Surrogate-model predictions for possibly hypothetical materials (not first-principles results):

Formula  Symmetry  System  Functional  Remark  Result
Ca2PdPtO6  P21/c  -  ML-r2SCAN+U  -  electron effective mass 1.66 m_e
I-42m Cu2ZnGeS4(110) on R-3c LaInSe3(10-14), fit 2  -  -  ML-r2SCAN+rVV10  this method failed a lab check  work of separation 0.67 J/m²
cubic TaIr$_3$(100)/hexagonal Nb$_4$AlC$_3$(0001) interface  -  -  ML-r2SCAN+rVV10  this method failed a lab check  work of separation 5.99 J/m²
Ga(SO4)F  C2/c  -  ML-DFT (r2SCAN)  -  static dielectric constant 6.8
TaLi$_7$O$_6$  P-1  -  ML-r2SCAN+U  without LO-TO splitting  highest zone-center phonon 776 cm-1
PbBAsO5  P31  neutral O vacancy, O-rich  ML-DFT (r2SCAN)  -  formation energy 2.03 eV
Y4MnHg7AuN6  Pmn2_1, no. 31  -  ML-DFT-PBEsol  -  resistivity at 300 K 41.5 μΩ cm
Cu$_2$ThCeLa$_2$O$_9$  Pbam  temperature: 300 K  ML-DFT (r2SCAN)  -  isotopically pure lattice thermal conductivity 2.63 W/(m K)